Machine-learning estimates, not calculations

{"compound": "monoclinic HfO2", "system": "Sc at a Hf site beside a N atom occupying an O site", "method": "surrogate HSE06", "binding energy (positive if they attract) (N_O(+4) + Sc_Hf(0) → N_O–Sc_Hf(+4)) [eV]": 1.66}